According to ML-r²SCAN+rVV10, tetragonal BaSr2Ac2YTe6 (P-4m2) has a volume of 36.5 Å³ per atom.